Surrogate-model predictions

ML-estimated r2SCAN+rVV10 run on Sr(001) on HfN(110) (rock salt structure) (remark: this method has passed no lab check, and failed one on pairs that react) finished: work of separation = 2.22 J/m²
ML-estimated r2SCAN+rVV10 run on film of NbIr3(110) (Pm-3m) on MgO2H2(0001) (P-3m1) (remark: this method failed a lab check: work of separation) finished: work of separation = 0.82 J/m²
ML-estimated r2SCAN+rVV10 run on film of Pd7Se2(10-1) (P21/c) on VB(010) (Cmcm) finished: work of separation = 4.3 J/m²
ML-estimated r2SCAN+rVV10 run on film of MoO3(100) (Pnma) on KCl(110) (Fm-3m) finished: work of separation = 0.2 J/m²
ML-estimated r2SCAN+rVV10 run on film of MgAu(111) (Pm-3m) on TiH2(101) (I4/mmm) finished: work of separation = 1.48 J/m²
ML-estimated r2SCAN+rVV10 run on Pnma IrGe(001) on P-1 HfZrO4(001) [baddeleyite (001)] (remark: this method failed a lab check: work of separation) finished: work of separation = 1.23 J/m²
ML-estimated r2SCAN+rVV10 run on film of Ni2Si(001) (Pnma) on Sr3V2O8(0001) (R-3m) (remark: this method failed a lab check: work of separation) finished: work of separation = 1.2 J/m²
ML-estimated r2SCAN+rVV10 run on R-3c IrF3(01-12) on I41/a BaMoO4(101) finished: work of separation = 0.48 J/m²
ML-estimated r2SCAN+rVV10 run on RhSi(110) (FeSi structure)/Sr(111) interface (remark: this method has passed no lab check, and failed one on pairs that react) finished: work of separation = 2.22 J/m²
ML-estimated r2SCAN+rVV10 run on Fe(110) on LaPO4(010) (monazite structure) (remark: this method failed a lab check: a work of adhesion's change between two substrates) finished: work of separation = 0.78 J/m²
ML-estimated r2SCAN+rVV10 run on Fdd2 Y3Ge5(001) on Pm-3m YPd3(100) finished: work of separation = 3.88 J/m²
ML-estimated r2SCAN+rVV10 run on film of CoSn(20-21) (P6/mmm) on CuInS2(101) (I-42d) (remark: this method failed a lab check: work of separation) finished: work of separation = 1.31 J/m²
ML-estimated r2SCAN+rVV10 run on film of TiAl(001) (P4/mmm) on TiB2(0001) (P6/mmm) finished: work of separation = 8.09 J/m²
ML-estimated r2SCAN+rVV10 run on Pm-3m NiAl(110) on Imma Zn2SnO4(010) [spinel (110)] (remark: this method failed a lab check: work of separation) finished: work of separation = 2.52 J/m²
ML-estimated r2SCAN+rVV10 run on film of Hf(10-10) (P63/mmc) on YRh2(110) (Fd-3m) finished: work of separation = 4.53 J/m²
ML-estimated r2SCAN+rVV10 run on P21/c PrCuS2(001) on C2/c SrGeO3(10-1) finished: work of separation = 0.69 J/m²